Predictions of a model fitted to DFT

formula  symmetry  method  result
TlAuF4  I-43m  ML-r²SCAN  ionic dielectric constant 7
Mg2TeMoPt2O12  P42nm  ML-r²SCAN  second-order elastic constant C13 134 GPa